The numbers that follow are not calculations or measurements: all are machine-learned estimates of what the specified method would give. Some random noise has been added.

Using surrogate HSE06 hybrid DFT, we find that the binding energy (positive if they attract) (between neutral defects) for interstitial Pt next to interstitial Ru in wurtzite AlN (P63mc) is about 1.9 eV.
Our surrogate HSE06 hybrid DFT estimate of the association energy (isolated defects minus complex) for neutral defects for a Li dopant on a Ti site complexed with interstitial Pd in anatase TiO2 is 3.9 eV.
Applied to the Ti_i–F_Te center in cubic ZnTe, surrogate HSE06 hybrid DFT gives the binding energy (positive if they attract) (between neutral defects) as 0.95 eV.
Entry for a nearest-neighbor Ta_i–W_i pair in cubic ZnTe: surrogate HSE06 hybrid DFT binding energy (energy released on pairing) for neutral defects = 1.78 eV.
In the surrogate HSE06 hybrid DFT description of nickel incorporated on the copper sublattice adjacent to a carbon interstitial in cuprite (copper(I) oxide), the complex binding energy (neutral pair from neutral constituents, > 0 is attractive) is about 1.3 eV.
The E$_{bind}$ (energy released on pairing) for neutral pair from neutral constituents obtained with surrogate HSE06 hybrid DFT for $\mathrm{Va_{O}}$-$\mathrm{Fe_{Si}}$ in alpha-quartz SiO$_{2}$ (P3$_{2}$21) is 3.3 eV.
The pair binding energy (positive if bound) for neutral defects for a Be substitutional on Al neighboring an As-site vacancy in zinc blende AlAs (F-43m, no. 216), according to surrogate HSE06 hybrid DFT, is about 2.4 eV.
In surrogate HSE06 hybrid DFT, the binding energy (positive if they attract) (between neutral defects) associated with the complex formed by an yttrium dopant on a gallium site and a magnesium dopant on a gallium site in beta-Ga₂O₃ (C2/m, No. 12) is about 0.4 eV.
Going by surrogate HSE06 hybrid DFT, the complex binding energy for neutral pair from neutral constituents (energy released on pairing) for the S_i–V_Hf complex in ferroelectric orthorhombic HfO2 should be 8.88 eV.
System: the O–S complex (O_i–S_C) in C (Fd-3m); functional: surrogate HSE06 hybrid DFT; binding energy of the complex for neutral defects (energy cost of separating the pair): about 3.8 eV.
